Estimated by a model fitted to DFT

surrogate r2SCAN+rVV10 predicts that WSe2(0001) [P6_3/mmc] deposited on CuAlTe2(110) [I-42d] has a W_sep of 0.22 J/m².